These calculated values have been blurred a little, so none is exact

Calculations on a complex of a single F atom replacing O and a single O interstitial at nearest-neighbour separation in HfZrO4 [Pc] (an ordered alloy) with approximate HSE06 (remark: the host may rearrange around F_O–O_i(+1); F_O–O_i(-1) has rearranged away from the named sites) yield a position of the +1/-1 level above the VBM of 1.95 eV. With approximate HSE06, we obtain for a complex of Li substituting for Ga and Mn at a Ga site in wurtzite GaN a +1/0 level, VBM-referenced of 0.36 eV. With approximate HSE06, we obtain for a nearest-neighbor pair of the indium vacancy and tin in place of one indium atom in zinc-blende InP [F-43m] (remark: Sn_In–v_In(0) can rearrange into a lower defect; Sn_In–v_In can rearrange into a lower defect) a thermodynamic charge transition level (0/-1) from the valence band of 0.57 eV. With approximate HSE06, we obtain for F on O's site next to P on Si's site in hafnon (HfSiO4) a +2/0 level, VBM-referenced of 3.7 eV. Calculations on Y on Ca's site next to a vacancy of F in fluorite CaF2 with approximate HSE06 yield a ε(0/-1) − E_V of 8.81 eV. Calculations on the nearest-neighbour configuration of an extra F atom between lattice sites and the Ga_Si substitutional defect in 4H-SiC with approximate HSE06 (remark: at or just beyond a band edge in HSE06) yield a (+1/0) level measured from the valence band maximum of -0.06 eV. With approximate HSE06, we obtain for a Fe interstitial beside a Ga_Si substitution in silicon (remark: at or just beyond a band edge in HSE06) a (0/-1) level measured from the valence band maximum of 1.33 eV. Calculations on N substituting for O next to Mg on the Hf sublattice in monoclinic HfO2 [P21/c] with approximate HSE06 yield a 0/-3 level relative to the VBM of 2.63 eV. Calculations on substitutional Li on the Ga site adjacent to one H atom in an interstitial position in beta-Ga2O3 [C2/m] with approximate HSE06 yield a +1/0 level relative to the VBM of 1.06 eV. With approximate HSE06, we obtain for H at an interstitial site as a nearest neighbour of an empty Al lattice site in wurtzite AlN [P63mc] a E(+1/0) − E_VBM of 0.84 eV. With approximate HSE06, we obtain for Mg replacing an In atom in bixbyite In2O3 [Ia-3] a transition level above valence band (0/-1) of 0.63 eV. Calculations on a magnesium atom occupying a silicon site paired with phosphorus on the silicon site in α-quartz SiO2 with approximate HSE06 (remark: the host may rearrange around Mg_Si–P_Si(+2); the host may rearrange around Mg_Si–P_Si(+1)) yield a transition level above valence band (+2/+1) of 0.9 eV. Calculations on a nearest-neighbor pair of strontium replacing a zirconium atom and chlorine at an oxygen site in monoclinic ZrO2 with approximate HSE06 yield a transition level above valence band (-1/-2) of 5.21 eV. Calculations on the Nb_Ti-Y_Ti complex in anatase TiO2 with approximate HSE06 yield a +1/0 ionization level above the VBM of 0.83 eV. With approximate HSE06, we obtain for the Sr_La substitutional defect and the O monovacancy on neighbouring sites in hexagonal La2O3 [P-3m1] a location of ε(+1/0) above the valence band edge of 3.78 eV. Calculations on La at an Al site paired with an Y_Al substitution in alpha-Al2O3 with approximate HSE06 (remark: some electrons of La_Al–Y_Al(-2) may be the host's own) yield a thermodynamic charge transition level (-1/-2) from the valence band of 7.79 eV. With approximate HSE06, we obtain for the Ga_Zn-W_In pair in InGaZnO4 [P2/m] (an ordered alloy) (remark: Ga_Zn–W_In(+4) may not be converged) a thermodynamic charge transition level (+4/+3) from the valence band of 1.16 eV. Calculations on Hf at a site normally held by Si next to C on the Si sublattice in beta-Si3N4 [P63/m] with approximate HSE06 yield a +1/0 level relative to the VBM of 0.66 eV. With approximate HSE06, we obtain for Mg on the Sc sublattice in the first coordination shell of Mg substituting for Sc in cubic Sc2O3 [Ia-3] (remark: the host may rearrange around Mg_Sc–Mg_Sc(+2); the host may rearrange around Mg_Sc–Mg_Sc(+1)) a +2/+1 thermodynamic level (from VBM) of 0.47 eV. Calculations on a Cl_S substitution paired with a H_i interstitial in 2H-MoS2 [P63/mmc] with approximate HSE06 yield a position of the 0/-1 level above the VBM of 1.24 eV. With approximate HSE06, we obtain for N at a S site in bulk 2H-WS2 a transition level for 0/-1 relative to the VBM of 0 eV. With approximate HSE06, we obtain for the oxygen vacancy paired with the oxygen vacancy in wurtzite BeO [P63mc] (remark: v_O–v_O(-4) may not be converged) a ε(-2/-4) − E_V of 8.5 eV. Calculations on C on B's site next to C on B's site in BN [F-43m] with approximate HSE06 (remark: some electrons of C_B–C_B(-4) may be the host's own; C_B–C_B(-4) may not be converged) yield a 0/-4 level relative to the VBM of 5.46 eV. Calculations on a missing O atom beside Cu on the Zn site in wurtzite ZnO with approximate HSE06 yield a +2/+1 level relative to the VBM of 1.48 eV. Calculations on S replacing a C atom paired with a Si atom occupying a C site in diamond with approximate HSE06 yield a transition level for 0/-1 relative to the VBM of 4.82 eV.